Task: estimate the ML-r2SCAN result for Al<sub>2</sub>O<sub>3</sub>–MgO–SiO<sub>2</sub> glass (57.5 mol% Al<sub>2</sub>O<sub>3</sub>, 22 mol% MgO, 20.5 mol% SiO<sub>2</sub>) (remark: a learned potential made the glass).
Answer: static dielectric constant 8.0

Q: What does ML-r2SCAN give for Zr<sub>6</sub>Te<sub>51</sub>H<sub>43</sub> glass (at.%, mass density 2.213 g cm⁻³) (remark: a learned potential made the glass)?
A: The static dielectric constant is 19.0.

Q: What does ML-r2SCAN give for amorphous Ga54Fe46 oxide (remark: a learned potential made the glass)?
A: The static dielectric constant is 12.8.

Task: estimate the ML-r2SCAN result for amorphous Ge60Fe25Ta15 oxide (remark: a learned potential made the glass).
Answer: static dielectric constant 8.8

Q: What does ML-r2SCAN give for TeO<sub>2</sub>–Y<sub>2</sub>O<sub>3</sub>–In<sub>2</sub>O<sub>3</sub> glass (76.5 mol% TeO<sub>2</sub>, 17.3 mol% Y<sub>2</sub>O<sub>3</sub>, 6.2 mol% In<sub>2</sub>O<sub>3</sub>) (remark: a learned potential made the glass)?
A: The static dielectric constant is 16.8.

Q: What does ML-r2SCAN give for Ti<sub>0.44</sub>Zr<sub>0.36</sub>Nb<sub>0.2</sub>O<sub>1.05</sub>N<sub>0.7</sub> glass (remark: a learned potential made the glass)?
A: The static dielectric constant is 32.1.

Q: What does ML-r2SCAN give for amorphous Si62Al31In7 oxide (remark: a learned potential made the glass)?
A: The static dielectric constant is 5.42.

Task: estimate the ML-r2SCAN result for amorphous In36Sn36W28 oxide (remark: a learned potential made the glass).
Answer: static dielectric constant 14.6

Q: What does ML-r2SCAN give for amorphous Ta70Se17Zr8W5 oxide (remark: a learned potential made the glass)?
A: The static dielectric constant is 17.7.

Task: estimate the ML-r2SCAN result for Hf<sub>0.5</sub>Ba<sub>0.24</sub>Si<sub>0.18</sub>La<sub>0.08</sub>O<sub>0.43</sub>N<sub>0.86</sub> glass (remark: a learned potential made the glass).
Answer: static dielectric constant 18.4

Q: What does ML-r2SCAN give for Na<sub>2</sub>O–ZnO–SiO<sub>2</sub> glass (50.4 mol% Na<sub>2</sub>O, 31.6 mol% ZnO, 18 mol% SiO<sub>2</sub>) (remark: a learned potential made the glass)?
A: The static dielectric constant is 8.6.

Q: What does ML-r2SCAN give for ZnO–SiO<sub>2</sub> glass (62 mol% ZnO, 38 mol% SiO<sub>2</sub>) (remark: a learned potential made the glass)?
A: The static dielectric constant is 8.6.

Task: estimate the ML-r2SCAN result for HfO<sub>2</sub>–ZrO<sub>2</sub>–SiO<sub>2</sub>–Ta<sub>2</sub>O<sub>5</sub> glass (49 mol% HfO<sub>2</sub>, 31.2 mol% ZrO<sub>2</sub>, 15.6 mol% SiO<sub>2</sub>, 4.2 mol% Ta<sub>2</sub>O<sub>5</sub>) (remark: a learned potential made the glass).
Answer: static dielectric constant 17.3

Q: What does ML-r2SCAN give for Sb<sub>10</sub>Te<sub>6</sub>Se<sub>84</sub> glass (at.%) (remark: a learned potential made the glass)?
A: The static dielectric constant is 13.3.

Q: What does ML-r2SCAN give for Al<sub>65</sub>C<sub>23</sub>O<sub>12</sub> glass (at.%, mass density 2.331 g cm⁻³) (remark: a learned potential made the glass)?
A: The static dielectric constant is 13.2.

Task: estimate the ML-r2SCAN result for Ge<sub>23</sub>Te<sub>24</sub>Se<sub>53</sub> glass (at.%) (remark: a learned potential made the glass).
Answer: static dielectric constant 11.5